Output of a DFT surrogate (not first-principles results).

[ML-r2SCAN+rVV10] As2Ca3I6P4Sr9 in C2/c: mh = 3.5 m_e
[ML-r2SCAN+rVV10 with HSE06 band edges] hexagonal AlN(10-10) deposited on orthorhombic Ba3P4(110): barrier height for holes going from AlN to Ba3P4 = -2.26 eV
[ML-HSE06] YScO3 in Pnma: estimated band-gap energy = 6.41 eV
[ML-r2SCAN+rVV10] bilayer TaNiTe2 (remark: this method failed a lab check): work of adhesion (Wad) = 0.372 J/m²
[ML-r2SCAN on a learned potential's paths] C14H11BrClNO in P-1, migration of the H vacancy, ion charge: 2, path: the easiest: diffusion energy barrier = 0.73 eV
[ML-r2SCAN+rVV10] cubic AuZn(111)/B2 SmRh(111) interface, lattice match 3 (remark: this method failed a lab check): ideal work of separation (W_sep) = 3.35 J/m²
[ML-r2SCAN+rVV10 with HSE06 band edges] NbN(100) contact to 1L-MoSe2 (remark: this method failed a lab check): Ec − EF at the interface = 0.33 eV
[ML-HSE06] Ag2CuP6S18Sc3 in P1: high-frequency relative permittivity = 5.51
[ML-HSE06 + spin-orbit coupling] GaAs1−xPx (x = 0.5625)/In0.125Al0.4375Ga0.4375P interface, pseudomorphic on GaAs(001) (remark: this method failed a lab check): barrier height for holes going from GaAs0.4375P0.5625 to In0.125Al0.4375Ga0.4375P = 0.44 eV
[ML-r2SCAN+rVV10 with HSE06 band edges] C2/m HgCdO2(100) on Pnma SrTa2O6(100): barrier height for holes going from HgCdO2 to SrTa2O6 = 1.16 eV
[ML-r2SCAN] Ni3RhSi4Zr2 in P-4m2: bulk elastic modulus = 191 GPa
[ML-r2SCAN] solid solution of hydrogen in platinum at a temperature of 600 K: grain boundary segregation free energy = -0.14 eV
[ML-r2SCAN] AlGaN2(000-1) covered by Zr3Si2: interfacial energy = 0.09 J/m²
[ML-r2SCAN] K3GeF7 in C2/c: mh = 17.5 m_e
[ML-r2SCAN+U] Pb2CaCoSr2O8 in P-1: formation energy = -2.06 eV atom⁻¹
[ML-r2SCAN+rVV10] Ga3SbS6 in R3: formation energy = -0.58 eV atom⁻¹